For comparison, Cd0.6Ag0.4 (#194) has an ML-estimated shear modulus μ of 24 GPa.

For comparison, Si2As2O (#36) has an ML-estimated shear modulus μ of 26 GPa.